Formula & Method & Remark & Interlayer separation energy [J/m²] \\
\hline
bilayer Co(OH)2 & ML-r2SCAN+rVV10 & this method failed a lab check & 0.621 \\
stack of two CuSeO$_{3}$(H$_{2}$O) monolayers & ML-r2SCAN+rVV10 & this method failed a lab check & 0.386 \\
stack of two AgSbO$_{2}$ monolayers & ML-r2SCAN+rVV10 & this method failed a lab check & 0.411 \\
stack of two AsSe$_{2}$ monolayers & ML-r2SCAN+rVV10 & this method failed a lab check & 0.303 \\
bilayer Ta2GeSe4 & ML-r2SCAN+rVV10 & this method failed a lab check & 0.345 \\
stack of two MnSe$_{2}$ monolayers & ML-r2SCAN+rVV10 & this method failed a lab check & 0.316 \\
stack of two BaSbTe$_{2}$F monolayers & ML-r2SCAN+rVV10 & this method failed a lab check & 0.322 \\
stack of two NiF$_{4}$ monolayers & ML-r2SCAN+rVV10 & this method failed a lab check & 0.284 \\
bilayer ScAgTi2Se6 & ML-r2SCAN+rVV10 & this method failed a lab check & 0.322 \\
stack of two SnI$_{4}$O$_{12}$ monolayers & ML-r2SCAN+rVV10 & this method failed a lab check & 0.732 \\
stack of two GaSnTe monolayers & ML-r2SCAN+rVV10 & this method failed a lab check & 0.243 \\
stack of two AgMnP$_{2}$S$_{6}$ monolayers & ML-r2SCAN+rVV10 & this method failed a lab check & 0.254 \\